Estimated by a model fitted to DFT

crystal	symmetry	case	functional	remark	result
4H-SiC	-	nearest-neighbour pair of the Sb-on-Si substitution and the Mg-on-Si substitution	ML-predicted HSE06	-	fixed-charge binding energy for Mg_Si(0) + Sb_Si(+1) → Mg_Si–Sb_Si(+1) 0.12 eV
baddeleyite-type HfO2	-	boron in place of one hafnium atom paired with yttrium in place of one hafnium atom	surrogate HSE06	-	binding energy with the Fermi level at the host's own trapped hole's level 1.15 eV
InP	-	substitutional cadmium impurity at the indium site paired with interstitial vanadium	ML-HSE	shallow levels aren't counted	trap level Et − Ev (+/0) 1.03 eV
wurtzite ZnO	P63mc	nearest-neighbour pair of one Al atom in place of a host Zn atom and the Na interstitial	ML-HSE06	-	energy lowering upon pairing, Al_Zn(+1) + Na_i(+1) → Al_Zn–Na_i(+2) -0.55 eV
HfZrO4	Pc	V_Zr defect in the first coordination shell of the Al-on-Hf substitution, an ordered alloy	estimated HSE06	-	binding energy in the neutral charge state 1.06 eV
β-Si3N4	-	nearest-neighbor pair of Sc on the Si site and substitutional Fe on the Si sublattice	ML-predicted HSE06	-	pair binding energy (Fe_Si(+1) + Sc_Si(0) → Fe_Si–Sc_Si(+1)) 0.63 eV
fluorite CeO2	-	first-neighbour pair formed by a single Cl atom replacing O and a single In atom replacing Ce	ML-estimated HSE06	shallow levels aren't counted	energy of the +2/0 transition above the valence band top 0.78 eV
zircon, ZrSiO4	-	Ca_Zr-Mg_Zr pair	ML-predicted HSE06	-	complex binding energy with E_F at the valence band's top 0.55 eV
wurtzite BeO	-	Ti_Be-H_i pair	surrogate HSE06	shallow levels aren't counted	0/-1 level, VBM-referenced 6.94 eV
α-Al2O3	-	first-neighbour pair formed by a single Li atom replacing Al and one Se atom in place of a host O atom	ML-estimated HSE06	-	binding energy at E_F = the valence band's top 4.15 eV
SnO	P4/nmm	Pt in interstitial configuration in the +2 charge state, tetragonal	ML-HSE06	-	migration energy 1.19 eV
hexagonal GeO2	-	complex of Be at a Ge site and F at an O site	estimated HSE06	-	neutral complex dissociation energy 4.44 eV